| Formula | Space group | Case | Method | Remark | Result |
|---|---|---|---|---|---|
| Rb$_{2}$O$_{3}$ (rubidium sesquioxide) | Ia$\bar{3}$ | (110) slab, from the bulk band edges | ML-HSE06 hybrid DFT | - | ionization potential 3.97 eV |
| LaSi/Ge(111) Schottky junction | - | - | ML-r2SCAN with HSE06 band edges | this method failed a lab check | Schottky barrier height for electrons 0.47 eV |
| cubic TlCl(110) on a cubic SiGe(110) substrate | - | - | ML-r2SCAN+rVV10 with HSE06 band edges | - | valence band offset E$_{v}$(TlCl) − E$_{v}$(SiGe) -2.14 eV |
| Nb$_{3}$Zr gate electrode on a-SiO$_{2}$ | - | - | ML-r2SCAN meta-GGA | a learned potential made the glass; this method failed a lab check | EWF 3.80 eV |
| ScCu/InP(001) Schottky junction | - | - | ML-r2SCAN meta-GGA | - | interfacial energy γ -1.32 J/m^2 |
| C$_{12}$H$_{23}$BrO$_{3}$ | P$\bar{1}$ | - | ML-HSE06 hybrid DFT | - | predicted bandgap energy 6.17 eV |
| Ti4CN3 | I4/mmm | - | ML-r2SCAN meta-GGA | - | plasma energy ħω_p 6.24 eV |
| AlSc$_{3}$B$_{2}$O$_{9}$ | R3m | - | ML-r2SCAN+U | - | effective mass of holes 3.5 m_e |
| Mg6NbNi5 | Immm | - | ML-r2SCAN meta-GGA | - | formation energy per atom -0.04 eV/atom |
| ML MoS$_{2}$ supported on Td-WTe$_{2}$ | - | - | ML-r2SCAN+rVV10 | - | rigid work of separation 0.27 J/m^2 |
| Pd$_{5}$Li$_{6}$As | P2/m | - | ML-r2SCAN meta-GGA | - | elastic shear modulus 29.6 GPa |
| ZnLa$_{2}$BaO$_{5}$ | Pnma | (100) slab, from the bulk band edges | ML-HSE06 hybrid DFT | - | ionization potential 4.90 eV |
| V in Co at 850 K | - | - | ML-r2SCAN meta-GGA | - | grain-boundary segregation free energy ΔG$_{seg}$ -0.18 eV |
| a-S$_{0.51}$In$_{0.41}$Ge$_{0.08}$ | - | - | ML-r2SCAN meta-GGA | a learned potential made the glass | ε$_{s}$ 18.5 |
| NbTe$_{2}$/Si(111) Schottky junction, with La segregated at the interface | - | - | ML-r2SCAN with HSE06 band edges | this method failed a lab check | Schottky barrier height for electrons 0.28 eV |
| W$_{2}$MoIn$_{3}$Ti$_{3}$N$_{6}$ | R3m | - | ML-r2SCAN meta-GGA | - | plasma energy ħω_p 3.62 eV |
| Pr$_{2}$SnSe$_{3}$ | P$\bar{3}$m1 | (10$\bar{1}$2) slab | ML-r2SCAN+rVV10 | - | workfunction 3.52 eV |
| a-Zn$_{0.78}$W$_{0.14}$Ge$_{0.05}$Ga$_{0.03}$O$_{x}$ | - | - | ML-r2SCAN+rVV10 | a learned potential made the glass | ΔE$_{f}$ -1.76 eV/atom |
| Pnnm FeP2(101) on F-43m GaN(110) | - | - | ML-r2SCAN+rVV10 | this method failed a lab check | work per unit area to separate the interface into two free surfaces 2.29 J/m^2 |
| Rh2Ge on GaP(001) | - | - | ML-r2SCAN with HSE06 band edges | this method failed a lab check | Schottky barrier height for electrons 1.28 eV |
| orthorhombic InBr(010) on a tetragonal Pb$_{2}$ZrTiO$_{6}$(110) [perovskite (100)] substrate | - | - | ML-r2SCAN+rVV10 | this method failed a lab check | work per unit area to separate the interface into two free surfaces 0.60 J/m^2 |
| Al2ReZn | Fm-3m | (111) surface | ML-DFT (PBEsol) | - | workfunction 4.40 eV |
| BiAlO$_{3}$/SrTiO$_{3}$, (001) orientation, at the in-plane lattice constant of LaAlO$_{3}$ | - | - | an ML model of a dielectric-dependent hybrid+SOC | this method failed a lab check | valence band offset E$_{v}$(BiAlO$_{3}$) − E$_{v}$(SrTiO$_{3}$) 0.72 eV |
| TiAmSe$_{2}$ | R$\bar{3}$m | (01$\bar{1}$8) slab | ML-r2SCAN meta-GGA | - | surface energy γ 0.55 J/m^2 |